A fitted model's guesses for materials that may not exist (not simulated directly).

We ran ML-r2SCAN+rVV10 on Co2Si(100) grown on Ir3Ge7(110) (remark: this method failed a lab check) and found that its work of separation is 3.89 J/m2.